These calculated values have been blurred a little, so none is exact

Task: estimate the approximate HSE06 result for yttrium substituting for lanthanum beside yttrium at a lanthanum site in hexagonal La2O3.
Answer: 0/-1 thermodynamic level (from VBM) 5.39 eV

Q: What does approximate HSE06 give for B in interstitial configuration carrying total charge +3 in MgO (rock-salt)?
A: The long-range migration barrier (in all three dimensions) is 2.84 eV.

Task: estimate the approximate HSE06 result for Mo at a W site next to a vacancy on the Se site in bulk 2H-WSe2.
Answer: ε(0/-1) above the valence band maximum 0.86 eV

Task: estimate the approximate HSE06 result for C on the O site paired with Zn at an Al site in α-Al2O3.
Answer: E(+2/+1) − E_VBM 3.04 eV

Task: estimate the approximate HSE06 result for a nearest-neighbor pair of N replacing an O atom and Hf on the Ge site in quartz-type GeO2 (remark: the host may rearrange around Hf_Ge–N_O(+2); the host may rearrange around N_O(+2)).
Answer: fixed-charge binding energy (q = +2) 1.08 eV

Task: estimate the approximate HSE06 result for an extra, interstitial H atom beside a missing Sn atom in rutile SnO2 [P42/mnm] (remark: the host may rearrange around v_Sn–H_i(0); v_Sn–H_i can rearrange into a lower defect; v_Sn(0) can rearrange into a lower defect; the host may rearrange around v_Sn(0); v_Sn can rearrange into a lower defect).
Answer: binding energy (positive if they attract) (between neutral defects) 2.89 eV

Q: What does approximate r2SCAN give for B(i)^-1 in AlAs (zinc-blende)?
A: The migration energy (in all three dimensions) is 0.71 eV.

Q: What does approximate HSE06 give for a complex of a Cl_C substitution and Ga substituting for Si in 4H-SiC?
A: The +1/0 level relative to the VBM is 3.06 eV.